Every entry in this file is a machine-learned estimate of what the listed functional would return, not a calculated or measured result. Some random noise has been added.

Estimated neutral complex binding energy for a single Zr interstitial paired with Be on the Si sublattice at nearest-neighbour distance in SiGe (surrogate HSE06): about 2.20 eV.
We report the surrogate HSE06 trap binding energy (last interstitial only, all species neutral, positive if trapped) for the NV cluster in Si (Fd-3m) with an interstitial Cr atom attached as about 3.04 eV.
When the nearest-neighbour pair of interstitial Fe and a single Fe interstitial in SiGe, ordered as zinc blende (the real alloy is random) is treated with surrogate HSE06, the binding energy (energy released when two neutral defects form a neutral pair) is 1.3 eV.
Result for a vacancy whose nearest neighbours include two Be in germanium, surrogate HSE06 level, full dissociation energy (cost of separating the cluster into a vacancy and individual dopants, all neutral): 1.2 eV.
The defect-defect binding energy obtained with surrogate HSE06 for Ag at an interstitial site with H on the Ge sublattice as its nearest neighbour in SiGe (remark: all defects neutral) is 2.93 eV.
The surrogate HSE06 number for the stepwise interstitial binding energy of the Zr interstitial held at a single BiV defect in germanium (remark: all defects neutral) is 2.5 eV.
When a vacancy whose nearest neighbours include two Bi and one As in germanium is treated with surrogate HSE06, the total binding energy (energy released on assembling the neutral cluster from isolated neutral defects) is 5.02 eV.
Density functional theory with surrogate HSE06 puts the defect-pair binding energy for substitutional Ga on the Ge site paired with the Ti-on-Ge substitution at nearest-neighbour distance in germanium (remark: all defects neutral) at about -0.2 eV.
Going by surrogate HSE06, the binding energy for a substitutional Zn atom and one Li atom in an interstitial position in adjacent positions in the germanium lattice (remark: all defects neutral) should be 1.6 eV.
Our surrogate HSE06 estimate of the attachment energy (one extra neutral interstitial joining a neutral cluster, positive if bound) for the vanadium interstitial bound to a monovacancy with one Sb substituted in its first shell in germanium is 3.19 eV.
With surrogate HSE06, the trap binding energy (last interstitial only, all species neutral, positive if trapped) for the Ga3V cluster in Ge after capturing one Al atom in an interstitial position is 4.5 eV.
Evaluating the neutral-pair binding energy for an extra Fe atom between lattice sites paired with the Se_Si substitutional defect at nearest-neighbour distance in silicon with surrogate HSE06 gives 0.4 eV.
At the surrogate HSE06 level, the pairing energy (isolated neutral defects minus neutral pair, positive if bound) for a pair of adjacent defects in Ge (Fd-3m) comprising a single Mg atom replacing Ge and interstitial Cu is 1.13 eV.
The surrogate HSE06 value of the pair stabilization energy (energy saved by combining two neutral defects into a neutral complex) for Ge (Fd-3m) containing Mn on the Ge sublattice and Mg on a host lattice site as nearest neighbours is 0.5 eV.
Here the sequential binding energy (energy with which the preformed neutral cluster holds one further neutral interstitial) for an interstitial Zr atom added to a vacant site bordered by three In in substitutional positions in Ge is given by surrogate HSE06 as 1.6 eV.
